According to ML-r2SCAN, the F vacancy (V_F) in SrF2 [No. 225] (remark: further charges may be stable) has a donor level (+/0) above Ev of 7.3 eV.

According to ML-r2SCAN with HSE06 band edges, a N self-interstitial (N_i) in KNO3 [No. 166] (growth conditions giving the lowest defect formation energy) (remark: further charges may be stable) has a defect formation energy with EF halfway between the VBM and CBM of 3.8 eV.

According to ML-HSE06, Be3Lu4O9 [No. 34] has a predicted band gap of 5.6 eV.

According to ML-r2SCAN+rVV10, paired In-on-Sr and Sr-on-In antisites in In2Sr3P4 [No. 58] (charge: 0) has a site-exchange energy for two neighboring atoms of 2.4 eV.

According to ML-r2SCAN, Hg3Rb2K2Fr2F18 [No. 15] has a shear modulus of elasticity of 9 GPa.

According to ML-r2SCAN+rVV10, the neutral W vacancy (V_W) in WTe2 [No. 194] (μ_W at the W-rich limit) has a defect formation enthalpy ΔHf of 3.2 eV.

According to ML-r2SCAN+rVV10 with HSE06 band edges, tetragonal Ga2AsP (100) [zincblende (110)] on a cubic ZnSe (110) substrate has a valence band offset (film relative to the substrate) of 0.8 eV.

According to ML-r2SCAN, YGa2 on GaSb(110) has a specific interface energy γi of 0.5 J/m2.

According to ML-r2SCAN+rVV10, the TiS2/single-layer MoSe2 junction has an unrelaxed work of adhesion of 0.3 J/m2.

According to ML-r2SCAN, a (10-13) slab of NiCu7Al7Zr7Mg [No. 194] has a workfunction of 3.9 eV.

At the ML-r2SCAN+rVV10 with HSE06 band edges level, Pb(001) on LaScO3(100) (orthorhombic perovskite structure) shows an n-type Schottky barrier of 2.4 eV.

According to an ML model of a dielectric-dependent hybrid + SOC, the β-Ga1.5In0.5O3/β-AlGa0.75In0.25O3 heterojunction grown on β-Al0.25In0.25Ga1.5O3(010) (remark: this method failed a lab check) has a conduction band offset (second layer relative to the first layer) of 1.1 eV.

At the ML-r2SCAN level, GaCuPd6 [No. 123] shows an intraband plasma frequency of 5.4 eV.

According to ML-r2SCAN+rVV10, GePb5WAu2O10 [No. 160] has an E_f of -1.4 eV atom⁻¹.

According to ML-rev-vdW-DF2, Rb2SrC2O6 [No. 166] has a predicted band gap of 3.9 eV.

At the ML-r2SCAN with HSE06 band edges level, a film of RhO2 on AlN (10-10) (remark: this method failed a lab check) shows an n-type Schottky barrier of 3.8 eV.

According to ML-HSE06 + SOC, the In0.75Al0.25As0.875Sb0.125/Ga0.75In0.25As heterojunction grown on GaAs(001) (remark: this method failed a lab check) has a valence band offset (first layer relative to the second layer) of 0.3 eV.

At the ML-r2SCAN+rVV10 level, the (01-15) surface of KMn2CuAg2Pt5 [R3m] shows a workfunction of 3.9 eV.

At the ML-r2SCAN+rVV10 with HSE06 band edges level, cubic Fe3Si (111) on a cubic BaF2 (111) substrate (remark: this method failed a lab check) shows an n-type Schottky barrier of 2.2 eV.

At the ML-r2SCAN+rVV10 level, amorphous Al81Si19 oxynitride with 50% N (remark: a learned potential made the glass) shows an E_form of -2.2 eV atom⁻¹.

According to ML-r2SCAN+rVV10, C8H12BClN4Se2Mg [No. 2] has a predicted band gap of 3.4 eV.

At the ML-r2SCAN level, La7Sr20O26 [No. 225] shows an E_f of -2.9 eV atom⁻¹.

According to ML-HSE06 + SOC, GaAs0.5Sb0.5/Al0.9375Ga0.0625As0.625P0.375 on In0.5Ga0.5As(001) (remark: this method failed a lab check) has a valence band offset (first layer relative to the second layer) of 0.9 eV.

According to ML-r2SCAN, Sr2PoSnO6 [No. 14] (temperature: 300 K) has a kL (no isotope scattering) of 2.5 W/(m K).

According to ML-r2SCAN with HSE06 band edges, a N-on-O substitution (N_O) in BaZn2P2O8 [No. 14] (remark: further charges may be stable) has a donor level (+/0) above Ev of 1.0 eV.

According to ML-HSE06 + SOC, the Cd0.5625Zn0.4375Se/Mg0.6875Cd0.3125Se heterojunction grown on InAs(001) (remark: this method failed a lab check) has a valence band offset (first layer relative to the second layer) of 0.5 eV.

At the ML-r2SCAN level, K2CdSn [Cmcm] shows a hole effective mass mp* of 0.9 m₀.

According to ML-r2SCAN, Cr10Ni3O18 [No. 9] (remark: without LO-TO splitting) has a highest phonon wavenumber at q = 0 (without LO–TO splitting) of 698 cm⁻¹.

At the ML-r2SCAN+rVV10 with HSE06 band edges level, tetragonal PrOI (001) on a tetragonal Mg2NF (001) substrate (remark: 4f levels left out) shows a valence band offset (film relative to the substrate) of -2.3 eV.

At the ML-r2SCAN+rVV10 level, the RuAl (110)/single-layer InSe junction shows an unrelaxed work of adhesion of 2.5 J/m2.

At the ML-r2SCAN level, Al2Mg2O5 [No. 8] shows an ion-clamped dielectric constant (r²SCAN) of 2.9.

At the ML-r2SCAN level, a (010) slab of KOH [No. 36] (from the bulk band edges) shows an ionization energy of 4.0 eV.